Nb4Sc5Zr3Y4C10 (C2/m) | ML-r²SCAN | electrical resistivity at 300 K: 68 μΩ·cm
Sn2Pd2Ca (I4/mmm), (102)-oriented surface | ML-r²SCAN | E_vac − EF: 3.78 eV
CoSi2(110)/Bi2O2Se(112) | ML-r²SCAN+rVV10 (remark: this method failed a lab check) | interfacial work of separation: 1.34 J/m^2
Au2SrTe2 (I41/amd), (103)-oriented surface, from the bulk band edges | ML-HSE06 | ionization potential: 5.30 eV
Al4C3(0001)/Bi2Se3(0001) heterostructure | ML-r²SCAN+rVV10 with HSE06 band edges | valence band offset Ev(Al4C3) − Ev(Bi2Se3): 0.83 eV
CaSi2O5 (Cmce) | ML-r²SCAN | optical dielectric constant: 3.13
ZrO2 with a Ca3Mo overlayer | ML-r²SCAN (remark: a learned potential made the glass) | unrelaxed interfacial separation energy per unit area: 3.43 J/m^2
amorphous Ge-Hf-O (cation ratio Ge:Hf = 88:12) | ML-r²SCAN+rVV10 (remark: a learned potential made the glass) | Young's modulus (Y): 50.9 GPa
Nb-terminated 211 MAX-type Nb2AlC(0001)/Ag(001) interface | ML-r²SCAN+rVV10 (remark: this method failed a lab check) | interfacial work of separation: 3.26 J/m^2
arsenic trisulfide (P21/c), tellurium on the arsenic site (Te_As) | ML-r²SCAN+rVV10 with HSE06 band edges (remark: further charges may be stable) | ε(+1/0) − Ev: 1.53 eV
single-layer MoSi2N4 on a Td-WTe2 electrode | ML-r²SCAN+rVV10 | unrelaxed separation energy per unit area: 0.26 J/m^2
Al9Ca5Sb3P3 (Cm), (010)-oriented surface | ML-r²SCAN | surface energy γ: 0.74 J/m^2